# Values estimated by a neural network for possibly hypothetical materials

According to ML-r2SCAN, RuAl3O6 (R-3) (300 K) has a median mean free path of heat-carrying phonons of 62 nm. At the ML-r2SCAN+U level, TaNiLaBaO6 (Pc) (300 K) shows a median mean free path of heat-carrying phonons of 40 nm. According to ML-r2SCAN, GeF4 (I-43m) (300 K) has a median mean free path of heat-carrying phonons of 3.13 nm. According to ML-r2SCAN, TiTl2Cl4F2 (C2/m) (300 K) has a median mean free path of heat-carrying phonons of 2.29 nm. According to ML-r2SCAN+rVV10, Ga4ScSb5 (R3m) (300 K) has a median mean free path of heat-carrying phonons of 157 nm. According to ML-r2SCAN, GaCa3Sb3 (Pnma) (300 K) has a median mean free path of heat-carrying phonons of 22.8 nm. At the ML-r2SCAN level, Mg2Zn2Si3Ge3S16 (Pbam) (at 300 K) shows a median mean free path of heat-carrying phonons of 69 nm. At the ML-r2SCAN+U level, Sn2Mn5Na2F20 (R-3m) (300 K) shows a median mean free path of heat-carrying phonons of 7.6 nm. According to ML-r2SCAN+rVV10, CsRbLi2I4 (R3m) (at 300 K) has a median mean free path of heat-carrying phonons of 5.2 nm. At the ML-r2SCAN+U level, NiYO3 (P63cm) (300 K) shows a median mean free path of heat-carrying phonons of 75 nm. At the ML-r2SCAN+rVV10 level, La3Cu3P4 (P31) (at 300 K) shows a median mean free path of heat-carrying phonons of 37 nm. At the ML-r2SCAN+U level, BeTa2N4O14 (Fdd2) (300 K) shows a median mean free path of heat-carrying phonons of 5.1 nm. According to ML-r2SCAN, PtMoBi4BaO12 (P312) (300 K) has a median mean free path of heat-carrying phonons of 5.1 nm. According to ML-r2SCAN, Ga2HoO4Cl (P4/mmm) (300 K) has a median mean free path of heat-carrying phonons of 28.4 nm. At the ML-r2SCAN level, AgTlFr2TeF8 (P21) (300 K) shows a median mean free path of heat-carrying phonons of 3.17 nm. At the ML-r2SCAN+rVV10 level, chalcopyrite GaInSb2 (300 K) shows a median mean free path of heat-carrying phonons of 313 nm. According to ML-r2SCAN+rVV10, In2Ca3Se6 (R-3m) (300 K) has a median mean free path of heat-carrying phonons of 32.9 nm. At the ML-r2SCAN level, SrCa4Se5 (C2/m) (at 300 K) shows a median mean free path of heat-carrying phonons of 32.0 nm. At the ML-r2SCAN+U level, Bi2Al4NiO10 (P21/c) (300 K) shows a median mean free path of heat-carrying phonons of 51 nm. At the ML-r2SCAN+U level, VBiMg2O6 (P42/mnm) (300 K) shows a median mean free path of heat-carrying phonons of 23.7 nm. At the ML-r2SCAN+rVV10 level, SnMo3Se4S4 (P3m1) (at 300 K) shows a median mean free path of heat-carrying phonons of 123 nm. At the ML-r2SCAN+U level, ZnV2NpO6 (R3) (at 300 K) shows a median mean free path of heat-carrying phonons of 38 nm. At the ML-r2SCAN level, SmAgO2 (C2/c) (300 K) shows a median mean free path of heat-carrying phonons of 33.8 nm. According to ML-r2SCAN, RhHg2F6 (Pnnm) (300 K) has a median mean free path of heat-carrying phonons of 8.0 nm.